Learned estimates of DFT results for materials that may not exist

Calculations on W vacancy migration in cubic Ti1 W7 (space group Im-3m) (path: the easiest) with ML-r2SCAN on a learned potential's paths yield a migration barrier of 2.35 eV.
Calculations on hexagonal N1 Pb1 Zr2 (space group P63/mmc) with ML-r²SCAN yield a bulk resistivity at room temperature of 20.8 μΩ-cm.
With ML-r2SCAN+rVV10, we obtain for amorphous As58Te27Ge15 (remark: a learned potential made the glass) a volumetric mass density of 5.10 g/cm³.
Calculations on Zn4InSe5 (space group Pm) with ML-PBEsol yield a B0 of 56 GPa.